About these data: all values are estimated by a machine-learned model of the named method and are neither calculated nor measured. Some random noise has been added.

In this work, the relaxed work of separation (cost per unit area of detaching the film, with the impurity on the more favourable face) for a layer of Ba(110) on a substrate of rock salt-type VC(110) with 2/3 ML of H sandwiched between them (remark: not checked against measurements) at the ML-r2SCAN level is about 2.1 J/m².
Checked the ML-r2SCAN work of separation for the Sn(100)/ZrO2(001) (tetragonal zirconia structure) interface with H at an areal density of 9.2 nm^-2 (remark: not checked against measurements) and got about 0.0 J/m².
Turning to lithium niobate-type LiNbO3(11-20) coated with Pt(001), with 13.5 atoms/nm² of Zr at the boundary (remark: not checked against measurements), the ML-r2SCAN impurity-modified work of separation amounts to 3.3 J/m².
For a film of Pt(111) on MgAl2O4(001) (spinel structure) with Ti at an areal density of 8.4 nm^-2 at the interface (remark: this method failed a lab check: a work of adhesion's change between two substrates), the relaxed separation work (lower of the values for leaving the impurity on the film or on the substrate) at the ML-r2SCAN+rVV10 level of theory is 1.0 J/m².
The relaxed film-substrate work of separation that ML-r2SCAN assigns to the interface between NiAl(110) and NiSi(111) (MnP structure) containing a sheet density of 7.0e14 O atoms per cm² (remark: not checked against measurements) is 1.4 J/m².
For the relaxed work of adhesion of a film of Sn(100) on ZrSiO4(101) (zircon structure) with F at an areal density of 5.7 nm^-2 at the interface (remark: this method failed a lab check: a work of adhesion's change between two substrates), ML-r2SCAN+rVV10 yields about 1.7 J/m2.
Method: ML-r2SCAN+rVV10; property: relaxed work of separation; structure: a layer of K(110) on a substrate of rock salt-type TiN(110) with B at an areal density of 12.3 nm^-2 sandwiched between them (remark: this method has passed no lab check, and failed one on pairs that react); value: 1.65 J/m².
The entry for Ti-ended PbTiO3(100) (tetragonal perovskite structure) coated with Ru(0001), with 2.3 C atoms per square nanometre at the boundary (remark: this method failed a lab check: a work of adhesion's change between two substrates) records the ML-r2SCAN+rVV10 work of separation (relaxed separated slabs minus the joined interface, per unit area, with the impurity on its preferred side) as 1.7 J/m2.
